Machine-learning estimates, not calculations

The Mg_Zr-V_Zr complex in ordered Hf0.5Zr0.5O2 (space group No. 7) (ordered arrangement of the alloy atoms) was studied in ML-estimated hybrid DFT (HSE06), where its binding energy E_b (positive = bound) for (Mg_Zr-V_Zr)⁻ from Mg_Zr⁻ + V_Zr⁰ equals 1.24 eV.